Compound  Space group  System  Theory  Result
Cl6KNiSc  P312, trigonal  -  ML-r²SCAN+U+rVV10  K/G 2.06
Ag2CdS4Si  Pmn21, orthorhombic  300 K  ML-r²SCAN  median relaxation time of heat-carrying phonons 14.7 ps